Surrogate-model predictions

| Compound | Method | Remark | Work of separation [J/m²] |
|---|---|---|---|
| Fm-3m Ir2P(110) on a Fm-3m MnSe(100) substrate | ML-r²SCAN+rVV10 | this method failed a lab check: work of separation | 1.63 |
| Pm-3m CuAu3(100) on a P63/mmc Ru(0001) substrate | ML-r²SCAN+rVV10 | - | 3.59 |